SrZrxSn1−xO3 (x = 0.25)/SrHfO3 interface (substrate: YInO3(001)) | an ML model of a dielectric-dependent hybrid+SOC (remark: this method failed a lab check) | hole barrier from the first layer into the second -0.2 eV
Zr3Ir2PdZn2Al (Amm2) | ML-r²SCAN | estimated band gap 0.0 eV